A fitted model's guesses for real and hypothetical materials (not first-principles results):

[ML-r2SCAN+U] Li3ZrFe4O12 (#204): perceptual lightness L* = 55.3
[ML-HSE06 + spin-orbit coupling] InAlAs (75% In)/AlGaAs (25% Al), strained to InP (001): estimated bandgap of In0.75Al0.25As = 0.88 eV
[ML-r2SCAN+U] Cs2NbPuBr6 (P21/c): volume per atom = 36.3 Å3/atom
[ML-r2SCAN meta-GGA] FAgZn (#194): T_vis of a 10 nm film = 54.2 %
[ML-r2SCAN meta-GGA] Ti4CrTe2 (#140): absorptive part of the interband relative permittivity at 0.5 eV = 30.2
[ML-r2SCAN+U] Rb2LiMnO4 (Cmc21): phonon band center = 316 1/cm
[ML-r2SCAN meta-GGA] ScPt2Al9 (#187): ωp,max = 4.03 eV
[ML-r2SCAN meta-GGA] Gd2Mn2O7 (#46), T/K = 300: median group velocity of heat-carrying phonons = 3.36 km s⁻¹